CrPSe4 bilayer; ML-r2SCAN+rVV10 (remark: this method failed a lab check); energy per unit area required to separate the layers: 0.27 J/m2
TaS2Cl2 bilayer; ML-r2SCAN+rVV10 (remark: this method failed a lab check); energy per unit area required to separate the layers: 0.23 J/m2
TaPd2Te2 bilayer; ML-r2SCAN+rVV10 (remark: this method failed a lab check); energy per unit area required to separate the layers: 0.37 J/m2
ZnSeO3(H2O) bilayer; ML-r2SCAN+rVV10 (remark: this method failed a lab check); energy per unit area required to separate the layers: 0.27 J/m2